Machine-learning estimates for materials that may not exist:

compound & symmetry & system & theory & result \\
\hline
Ti(0001) [P6$_3$/mmc]/LiPd(10$\bar{1}$0) [P$\bar{6}$m2] & - & - & ML-r2SCAN+rVV10 & junction contact potential 0.12 eV \\
MgGe$_4$Ru$_5$ & P4/mmm & - & ML-r²SCAN & imaginary part of the dielectric constant due to interband transitions at 3 eV 14.2 \\
ZnPt$_3$Sr$_4$ & Pmm2 & - & ML-r²SCAN & 650 nm reflectance 44.2 % \\
ZrY$_3$P$_4$ & Cmmm & - & ML-r²SCAN & ρ 4.66 g/cm³ \\
RuNiSb$_4$ & I4/mcm & - & ML-r²SCAN & maximum plasma frequency 2.91 eV \\
In$_2$Cr$_2$SiS$_6$ & Cc & - & ML-DD-r2SCANH with spin-orbit coupling & DD-r2SCANH minimum direct gap minus fundamental gap 0.095 eV \\
PtBaLi & P4/nmm & neutral platinum vacancy & ML-r2SCAN+rVV10 & net magnetic moment of the vacancy supercell relative to the pristine supercell 0.002 μ_B \\
Al$_2$LiCsH$_8$ & R$\bar{3}$ & - & ML-r2SCAN + spin-orbit coupling & spin-orbit-induced spin splitting in the conduction band 0.0 meV \\
BiAu$_7$La$_2$ & P$\bar{4}$m2 & - & ML-r²SCAN & DOS at E$_F$ 0.399 per eV per atom \\
NiSrC & P4$_2$/mmc & - & ML-r²SCAN & imaginary part of the dielectric constant due to interband transitions at 0.75 eV 17.7 \\
AcInCr2O8 & P-3m1 & - & ML-r²SCAN & ρ 4.60 g/cm³ \\
CoBaSi & P4/nmm & - & ML-r2SCAN+rVV10 & maximum plasma frequency 3.19 eV \\